ML estimates for possibly hypothetical materials (not first-principles results):

When Sr₃V₂O₈(0001) on In₂Se₃(101̄0) is calculated with ML-r2SCAN+rVV10 (remark: this method failed a lab check), the W_sep is 0.62 J/m^2.
When the (110) face of V₂RhCo₅ intermetallic (No. 123) is calculated with ML-r2SCAN, the WF is 4.39 eV.